Calculated results with some random noise added

Within approximate HSE06, the 1NN complex of Sr substituting for Hf with a single Cu interstitial in monoclinic HfO2 is found to have a binding energy of the pair in charge state 0 of 1.37 eV.